Estimated by a model fitted to DFT

Calculations on Pm-3n Nb3Sn(110) on Fm-3m K2Se(110) with surrogate r2SCAN+rVV10 (remark: this method failed a lab check: work of separation) yield a work of separation of 1.28 J/m².

Calculations on Cr2AlC(0001)/ZnRh2O4(100) with surrogate r2SCAN+rVV10 (remark: this method failed a lab check: work of separation) yield a work of separation of 4.62 J/m².

Calculations on P6/mmm AlB2(0001) on P-6m2 ZrTe(11-20) with surrogate r2SCAN+rVV10 yield a work of separation of 2.07 J/m².

With surrogate r2SCAN+rVV10, we obtain for ε-GaSe(0001)/RbTmO2(10-11) a work of separation of 0.26 J/m².

With surrogate r2SCAN+rVV10, we obtain for Nb(110)/ZrRh3(100) a work of separation of 5.73 J/m².

With surrogate r2SCAN+rVV10, we obtain for ScPt(111)/HfIr3(110) a work of separation of 4.84 J/m².

With surrogate r2SCAN+rVV10, we obtain for TiN(001)/ZnAl2O4(001) (remark: this method failed a lab check: a work of adhesion's change between two substrates) a work of separation of 2.35 J/m².

With surrogate r2SCAN+rVV10, we obtain for Rh(111)/Li2O(111) (remark: this method failed a lab check: work of separation) a work of separation of 0.89 J/m².

Calculations on Nb5B6(010)/InNbO4(010) with surrogate r2SCAN+rVV10 (remark: this method failed a lab check: work of separation) yield a work of separation of 3.15 J/m².

Calculations on Fm-3m Al(110) on Pm-3m CsCl(100) with surrogate r2SCAN+rVV10 (remark: this method failed a lab check: work of separation) yield a work of separation of 0.4 J/m².

With surrogate r2SCAN+rVV10, we obtain for CaTi2O4(001)/BP(100) (remark: this method failed a lab check: work of separation) a work of separation of 1.98 J/m².

Calculations on Fe2O3(0001)/hexagonal CdS(0001)A with surrogate r2SCAN+rVV10 yield a work of separation of 1.1 J/m².

Calculations on Pd(100)/TbN(100) with surrogate r2SCAN+rVV10 (remark: this method failed a lab check: work of separation) yield a work of separation of 2.48 J/m².

Calculations on VH2(110)/AuSn(10-11) with surrogate r2SCAN+rVV10 yield a work of separation of 1.77 J/m².

Calculations on Mo(110) on BeO(11−20) (wurtzite structure) with surrogate r2SCAN+rVV10 (remark: this method failed a lab check: a work of adhesion's change between two substrates) yield a work of separation of 1.31 J/m².

With surrogate r2SCAN+rVV10, we obtain for Al(111)/In4Sn3O12(001) (remark: this method failed a lab check: work of separation) a work of separation of 2.44 J/m².

Calculations on Rh(001)/SnO2-terminated BaSnO3(001) with surrogate r2SCAN+rVV10 (remark: this method failed a lab check: a work of adhesion's change between two substrates) yield a work of separation of 2.28 J/m².

With surrogate r2SCAN+rVV10, we obtain for Ta2C(01-11)/HfB2(10-11) a work of separation of 4.05 J/m².

With surrogate r2SCAN+rVV10, we obtain for HoMg(100)/cubic PbTiO3(110) (remark: this method failed a lab check: work of separation) a work of separation of 3.51 J/m².

With surrogate r2SCAN+rVV10, we obtain for Co2FeAl(111)/CaIn2P2(0001) (remark: this method failed a lab check: work of separation) a work of separation of 3.45 J/m².

Calculations on Mo2B(101)/HfSiO4(101) with surrogate r2SCAN+rVV10 (remark: this method failed a lab check: work of separation) yield a work of separation of 2 J/m².

With surrogate r2SCAN+rVV10, we obtain for GdScO3(100)/Rb2Se(110) a work of separation of 0.85 J/m².

With surrogate r2SCAN+rVV10, we obtain for Pd3B(110)/Ca3SnO(100) (remark: this method failed a lab check: work of separation) a work of separation of 1.93 J/m².

With surrogate r2SCAN+rVV10, we obtain for PdTe2(0001)/CdBr2(0001) [4H polytype] (remark: this method failed a lab check: work of separation) a work of separation of 0.27 J/m².